Estimated by a model fitted to DFT

3C-SiC, Cl_C-V_Si by ML-estimated HSE06 -> binding energy Eb (Cl_C^{2+} + V_Si^{-} ⇌ (Cl_C–V_Si)^{+}, > 0 is attractive) 4.91 eV
α-Al2O3, C_O-Nb_Al by surrogate HSE06 (remark: shallow levels aren't counted) -> (5+/4+) charge transition level above the VBM 1.33 eV
GaAs, Ge_Ga-Mn_i by ML-predicted HSE06 -> binding energy Eb (EF = Ev + Eg/2, > 0 is attractive) -0.11 eV
h-BN (P6$_{3}$/mmc), Al atom occupying a B lattice site neighboring a Zn atom occupying a B lattice site by surrogate HSE06 -> binding energy Eb (Al_B^{0} + Zn_B^{+} ⇌ (Al_B–Zn_B)^{+}, > 0 is attractive) 0.54 eV